A fitted model's guesses for materials that may not exist (not first-principles results):

Ge15Se10O7 (space group Cmcm) was studied in ML-r²SCAN+rVV10, where its splitting of the top two valence bands equals 0.003 eV.
Within ML-DFT (r2SCAN), tetragonal Cu₃Sn (space group #139) is found to have a resistivity–mean free path product (ρλ) of 9.6 ×10⁻¹⁶ Ω m².
Within ML-r²SCAN+U+rVV10 shifted to the HSE06 gap, monoclinic LiMnCl₃ (space group #12) is found to have an E_onset (direct absorption, α = 10/μm) of 6.36 eV.
monoclinic Sr₃In₂P₄ (space group #15) was studied in ML-hybrid DFT (HSE06), where its predicted E_g^dir equals 1.84 eV.